# ML estimates (not calculations)

With ML-r²SCAN, we obtain for a-HfO2 covered by crystalline IrNb, interfacial oxygen 7 nm⁻² (remark: a learned potential made the glass) an unrelaxed work of adhesion of 3.63 J/m^2.

With ML-r²SCAN, we obtain for Cu69W21Fe5Zr5 metallic glass (remark: a learned potential made the glass) a formation energy per atom (E_form) of 0.24 eV atom⁻¹.

Calculations on the (10-10) facet of Mg2 Sb2 Sr1 in P-3m1, #164 (from the bulk band edges) with ML-HSE yield an ionisation energy of 3.26 eV.

With ML-r²SCAN, we obtain for Hg dissolved in Mo at 450 K a grain boundary segregation free energy of -1.32 eV.

Calculations on amorphous Al41Mg35Ta24 oxide with ML-r²SCAN (remark: a learned potential made the glass) yield a predicted band gap E_g including band-tail states of 4.01 eV.

With ML-r2SCAN+rVV10, we obtain for ZrTc2Hg4O12 in P-1 a m_h of 2.68 m0.

Calculations on Cd1 Se1 in F-43m, #216 (temperature: 300) with ML-r²SCAN yield an isotopically pure average lattice thermal conductivity at 300 K (r2SCAN, BTE) of 8.1 W/m-K.

With ML-r²SCAN, we obtain for Pt6ZnAl in P4/mmm a ΔE_f of -0.55 eV atom⁻¹.